## 4H-SiC/amorphous Tm0.8Y0.2O1.5 interface
ML-r2SCAN with hybrid band edges results
remark: a learned potential made the glass; this method failed a lab check; 4f levels left out
electron injection barrier: -0.06 eV

## Cu2As contact on ZnO(0001)
ML-r2SCAN meta-GGA results
specific interfacial energy: 0.90 J/m2

## interface of Hg0.3125Cd0.25Mg0.4375S0.6875Se0.3125 with In0.1875Al0.8125As0.375Sb0.625, strained to Hg0.25Mg0.75Se (001)
ML-HSE06 + SOC results
remark: this method failed a lab check
valence-band edge of Hg0.3125Cd0.25Mg0.4375S0.6875Se0.3125 above that of In0.1875Al0.8125As0.375Sb0.625: -1.49 eV

## InSbTe3(10-2) surface (#11)
ML-r2SCAN meta-GGA results
ionization potential: 5.12 eV